Estimates, from a fitted model

Columns: ML-estimated atomic volume Ω [Å³]; ML-estimated bulk modulus K [GPa]; ML-estimated melting point [K]
KYb₀.₄La₀.₆S₂: 27.3 43.8 1686
HfB6N4: 8.34 220 2067
CCrGeNiTi: 11.94 176 1642
CsHI₂: 39.9 9.6 460
NH₄Sc(NH₃)F₄: 8.61 29.0 548
ScCuB₁₁O₁₉: 10.21 86 1286
Te₄ScCd₂Ag: 31.5 36.4 1134